Machine-learning estimates, not calculations

Formula; Theory; Remark; Work of separation [J/m²]
tetragonal Sn (100) on top of cubic Ge (110); estimated r2SCAN+rVV10; this method failed a lab check: work of separation; 1.33
face-centered cubic Pt (111) on top of cubic Rb2TeCl6 (111); estimated r2SCAN+rVV10; this method failed a lab check: work of separation; 0.5
tetragonal NbAs (001) on top of cubic ZrRu (100); estimated r2SCAN+rVV10; -; 4.72
orthorhombic HfSi (001) on top of orthorhombic Nb2B3 (010); estimated r2SCAN+rVV10; -; 3.7
tetragonal BaAu2O4 (110) on top of SiO2 (101) (I-42d); estimated r2SCAN+rVV10; -; 2.4
face-centered cubic Au (111) on top of trigonal Ti3O (0001); estimated r2SCAN+rVV10; -; 4.74
SnSe (010) (Cmcm) on top of cubic Si (110); estimated r2SCAN+rVV10; -; 1.06
orthorhombic Zr2Se (110) on top of TiSi2 (010) (Cmcm); estimated r2SCAN+rVV10; -; 3.69
B2 LiTl (100) on top of hexagonal WC (11-20); estimated r2SCAN+rVV10; -; 2.48
Pm-3m ThRh3(110) on F-43m BAs(110); estimated r2SCAN+rVV10; this method failed a lab check: work of separation; 3.19
B2 YbIn (111) on top of hexagonal Tc (0001); estimated r2SCAN+rVV10; -; 2.86
tetragonal YSi2 (101) on top of orthorhombic Ru5Si3 (010); estimated r2SCAN+rVV10; -; 3.66
face-centered cubic Au (100) on top of orthorhombic BaMgF4 (010); estimated r2SCAN+rVV10; this method failed a lab check: work of separation; 0.44
R-3m MgCN2(01-12) on P42/mbc SeO2(100); estimated r2SCAN+rVV10; -; 0.52
orthorhombic SrCaSi (001) on top of wurtzite-derived Zn2PN3 (100); estimated r2SCAN+rVV10; -; 1.41
tetragonal BiOCl (001) on top of cubic LiCl (100); estimated r2SCAN+rVV10; -; 0.19
cubic FeCo (110) on top of M'-type GdTaO4 (001); estimated r2SCAN+rVV10; this method failed a lab check: work of separation; 1.46
tetragonal Nb5Te4 (110) on top of tetragonal Hf2Ge (211); estimated r2SCAN+rVV10; -; 1.67
body-centered cubic Ta (100) on top of FeB-type ZrGe (110); estimated r2SCAN+rVV10; -; 3.47
orthorhombic FeAl3Si2 (100) on top of pyrite-type PdAs2 (100); estimated r2SCAN+rVV10; -; 1.67
monoclinic MoTe2 (001) on top of face-centered cubic Rh (110); estimated r2SCAN+rVV10; -; 1.81
tetragonal Mo2N (101) on top of cubic TaN (100); estimated r2SCAN+rVV10; -; 4.03
hexagonal BaAg5 (10-10) on top of 3C-Ag (110); estimated r2SCAN+rVV10; -; 1.96
trigonal NiTe2 (0001) on top of delafossite PtCoO2 (11-20); estimated r2SCAN+rVV10; -; 1.42
monoclinic SrBi2O4 (100) on top of cubic PbSe (100); estimated r2SCAN+rVV10; -; 0.32
RuAl (110)/PdCoO2 (01−11) interface; estimated r2SCAN+rVV10; this method has passed no lab check, and failed one on pairs that react; 2.95
P4/mmm BaNb4O6(001) on Pa-3 RuSe2(100); estimated r2SCAN+rVV10; this method failed a lab check: work of separation; 1.13
P63/mmc Cd(0001) on P63/mmc Hf2S(0001); estimated r2SCAN+rVV10; -; 2.38
cubic CaSe (100) on top of cubic NaCl (100); estimated r2SCAN+rVV10; -; 0.23
Sr (001)/corundum-structured Ga2O3 (11−20) interface; estimated r2SCAN+rVV10; this method failed a lab check: a work of adhesion's change between two substrates; 1.86
hexagonal Hf5Ge3 (10-10) on top of pyrite CuS2 (100); estimated r2SCAN+rVV10; -; 4.07
I4/mmm Gd2BiO2(001) on I4/mcm RbN3(001); estimated r2SCAN+rVV10; this method failed a lab check: work of separation; 1.53